These calculated values have been blurred a little, so none is exact

When Hf_i [+1] in zinc-blende ZnTe (unpaired electrons: 3) is calculated with approximate r2SCAN (remark: The search reached its limit of time before it had tried every likely hop, so a lower path is likelier than usual; If the spin changes on the way, to 1 unpaired electrons, the barrier in r2SCAN could be as low as 0.99 eV), the activation energy for migration (in all three dimensions) is 1.82 eV.
When interstitial Li atoms with charge +1 in orthorhombic YF3 is calculated with approximate HSE06, the long-range migration barrier (along [0 1 0]) is 0.9 eV.
When vacancy-mediated Zr diffusion in Al2O3 [C2/m] (θ-phase, on Al's site, paired with a vacancy of Al, charge -2) is calculated with approximate r2SCAN, the rate-limiting migration barrier (along [0 1 0]) is 2.72 eV.
We ran approximate r2SCAN on the -1 state of mobile interstitial As in zinc-blende CdTe and found that its energy barrier for diffusion (excluding formation) (in all three dimensions) is 0.47 eV.
When interstitial vanadium diffusion in zinc blende gallium monophosphide [F$\bar{4}$3m] (doubly positive, unpaired electrons: 3) is calculated with approximate r²SCAN, the E$_{m}$ (3D) is 1.86 eV.
When vacancy-mediated Y diffusion in GaAs [F-43m] (zinc-blende, on Ga's site, paired with a vacancy of Ga, charge -3) is calculated with approximate r2SCAN, the activation energy for migration (in all three dimensions) is 2.37 eV.
We ran approximate r2SCAN on migration of interstitial Ca in Si2N2O [Cmc21] (orthorhombic, charge +2) and found that its long-range migration barrier (along [0 0 1]) is 1.06 eV.
When As on interstitial sites [-1] in wurtzite AlN is calculated with approximate HSE06, the long-range migration barrier (in all three dimensions) is 1.44 eV.
We ran approximate r2SCAN on substitutional Ge on the Nb sublattice diffusing with a Nb vacancy in Nb [Im-3m] (bcc) and found that its hopping barrier for long-range diffusion (in all three dimensions) is 0.54 eV.
When Ru_int in charge state +2 in BN [F-43m] (zinc-blende) is calculated with approximate r2SCAN, the migration barrier (in all three dimensions) is 3.66 eV.
We ran approximate r2SCAN on Ti in interstitial configuration with charge +2 in litharge-type SnO (remark: r2SCAN's barrier changed by +0.40 eV from the smaller supercell to the larger, so it may not be converged in the cell's size) and found that its kinetic barrier to long-range diffusion (within the (0 0 1) plane) is 2.37 eV.
We ran approximate HSE06 on the +1 state of Au(i) in garnet Y3Al5O12 and found that its migration barrier (in all three dimensions) is 0.48 eV.
We ran approximate r2SCAN on Br migration by the interstitial mechanism in SiGe [F-43m] (ordered zinc-blende, charge +1) (remark: At the highest saddle the closed shell isn't the lowest electronic state) and found that its kinetic barrier to long-range diffusion (in all three dimensions) is 2.19 eV.
We ran approximate r2SCAN on Ti in interstitial configuration [+2] in germanium (unpaired electrons: 2) and found that its diffusion barrier (in all three dimensions) is 1.26 eV.
We ran approximate r2SCAN on diffusing B interstitials, q = +3 in ZrO2 [P42/nmc] (tetragonal) (remark: With this defect the whole of the smaller supercell can distort from the tetragonal structure, and fall in r2SCAN by 0.2 eV) and found that its long-range migration barrier (within the (0 0 1) plane) is 0.91 eV.
When Co(Ru) diffusing via V(Ru) in hcp Ru is calculated with approximate r2SCAN, the hopping barrier for long-range diffusion (in all three dimensions) is 1.61 eV.
We ran approximate HSE06 on titanium migration by the interstitial mechanism in HfSiO4 [I41/amd] (zircon-type, charge +4) (remark: r2SCAN's barrier changed by +0.55 eV from the smaller supercell to the larger, so it may not be converged in the cell's size) and found that its migration barrier (along [0 0 1]) is 1.05 eV.
When N on the Si site paired with a Si vacancy, q = +1 in SiC [F-43m] (3C, unpaired electrons: 2) is calculated with approximate r2SCAN (remark: In r2SCAN a form with the empty site further from the guest, or the host further rearranged, lies up to 0.4 eV below the lowest compact form; In r2SCAN the search met a form with two or more host atoms on other elements' sites, 6.0 eV under the path's top; The r2SCAN search in 128 sites also met a path whose top is at only about 4.5 eV), the migration barrier (in all three dimensions) is 5.95 eV.
When Si migration by the interstitial mechanism in C [Fd-3m] (diamond-cubic, charge 0, unpaired electrons: 2) is calculated with approximate HSE06 (remark: If the spin changes on the way, to 0 unpaired electrons, the barrier in r2SCAN could be as low as 4.75 eV; If the spin changes on the way, to 0 unpaired electrons, the barrier in HSE06 could be as low as 4.83 eV, or lower if opposite spins part), the migration energy (in all three dimensions) is 6.56 eV.
When mobile interstitial Mn with charge +2 in InP (zinc-blende, unpaired electrons: 5) is calculated with approximate r2SCAN, the kinetic barrier to long-range diffusion (in all three dimensions) is 1.2 eV.
We ran approximate r2SCAN on the Sb interstitial [+3] in quartz-type GeO2 and found that its rate-limiting migration barrier (along [0 0 1]) is 0.5 eV.
When N on the O site paired with a O vacancy, q = +1 in ZnO (wurtzite) is calculated with approximate r2SCAN, the rate-limiting migration barrier (within the (0 0 1) plane) is 1.23 eV.